Values estimated by a neural network:

ML-r2SCAN gives a crystalline NbN gate on a-HfSiO4 (remark: a learned potential made the glass; this method failed a lab check) a metal gate effective work function of 3.9 eV.